Machine-learning estimates, not calculations

estimated r2SCAN+rVV10 run on Pnma Ru2Si(010)/P63/mmc Hf(10-10) stack finished: interfacial work of separation = 4.6 J m⁻²
estimated r2SCAN+rVV10 run on P-6m2 MoP(10-10) on P4/nmm NdOBr(001) (remark: this method failed a lab check: work of separation) finished: interfacial work of separation = 0.3 J m⁻²
estimated r2SCAN+rVV10 run on P213 PtAl(110)/R-3m RbLuS2(0001) stack (remark: this method failed a lab check: work of separation) finished: interfacial work of separation = 0.4 J m⁻²
estimated r2SCAN+rVV10 run on Ce(001)/ReB2(10−10) (rhenium diboride type) (remark: this method has passed no lab check, and failed one on pairs that react) finished: interfacial work of separation = 4.1 J m⁻²
estimated r2SCAN+rVV10 run on Pm-3m TiIr3(111)/P-3m1 AgScSe2(10-12) stack (remark: this method failed a lab check: work of separation) finished: interfacial work of separation = 2 J m⁻²
estimated r2SCAN+rVV10 run on P42/mnm CrO2(100)/P63/mmc NbSe2(0001) stack finished: interfacial work of separation = 0.7 J m⁻²
estimated r2SCAN+rVV10 run on P21212 As2SO6(001)/C2/c Ta2O5(100) stack finished: interfacial work of separation = 0.7 J m⁻²
estimated r2SCAN+rVV10 run on Fm-3m Pd(110)/P21/c As2Se3(010) stack (remark: this method failed a lab check: work of separation) finished: interfacial work of separation = 2.2 J m⁻²
estimated r2SCAN+rVV10 run on Fd-3m ZrMo2(100)/I4/mmm MoSi2(110) stack finished: interfacial work of separation = 4 J m⁻²
estimated r2SCAN+rVV10 run on P63/mmc WB2(10-12) on Pm-3m TiRu(100) finished: interfacial work of separation = 5.1 J m⁻²
estimated r2SCAN+rVV10 run on P-62m TaN(10-11)/P21/c Mg3P2O8(011) stack (remark: this method failed a lab check: work of separation) finished: interfacial work of separation = 1.3 J m⁻²
estimated r2SCAN+rVV10 run on Pm-3m NiAl(110)/F-43m BP(110) stack (remark: this method failed a lab check: work of separation) finished: interfacial work of separation = 2.1 J m⁻²
estimated r2SCAN+rVV10 run on Pm-3m LaZn(100)/Pnma IrSi(101) stack finished: interfacial work of separation = 3.1 J m⁻²
estimated r2SCAN+rVV10 run on Pm-3m TbZn(111) on Pa-3 PdAs2(111) finished: interfacial work of separation = 3.5 J m⁻²
estimated r2SCAN+rVV10 run on Ru(0001) on SrHfO3(001) (orthorhombic perovskite structure) (remark: this method failed a lab check: a work of adhesion's change between two substrates) finished: interfacial work of separation = 1.6 J m⁻²
estimated r2SCAN+rVV10 run on P63/mmc Hf2S(0001)/P63/mmc Sm(0001) stack finished: interfacial work of separation = 3.2 J m⁻²
estimated r2SCAN+rVV10 run on P42/mnm TiO2(110)/Fm-3m K2O(110) stack finished: interfacial work of separation = 0.9 J m⁻²
estimated r2SCAN+rVV10 run on Pbcn Mo2C(111)/P63/mmc PdTe(10-10) stack finished: interfacial work of separation = 2.7 J m⁻²
estimated r2SCAN+rVV10 run on P63/mmc Ho(10-10) on Fd-3m YIr2(110) finished: interfacial work of separation = 4.2 J m⁻²
estimated r2SCAN+rVV10 run on Pm-3m CsPbCl3(110)/P63/m Si3N4(10-10) stack finished: interfacial work of separation = 1 J m⁻²
estimated r2SCAN+rVV10 run on Sc(0001)/CaTiO3(001) (orthorhombic perovskite type) (remark: this method failed a lab check: a work of adhesion's change between two substrates) finished: interfacial work of separation = 2.6 J m⁻²
estimated r2SCAN+rVV10 run on P4132 Ta3Al2C(110)/P21/m MoTe2(001) stack finished: interfacial work of separation = 1.2 J m⁻²
estimated r2SCAN+rVV10 run on Ni(001)/LaGaO3(100) (orthorhombic perovskite type) (remark: this method failed a lab check: a work of adhesion's change between two substrates) finished: interfacial work of separation = 1.8 J m⁻²
estimated r2SCAN+rVV10 run on Ibam SiSe2(100)/Pbam Ca2SnO4(010) stack finished: interfacial work of separation = 0.3 J m⁻²